Within ML-r²SCAN, non-crystalline Ge32P13Se55 (at.%) (remark: a learned potential made the glass) is found to have a static dielectric constant of 11.9.

amorphous Zn41Sb26In22Mg11 oxide was studied in ML-r²SCAN (remark: a learned potential made the glass), where its static dielectric constant equals 14.4.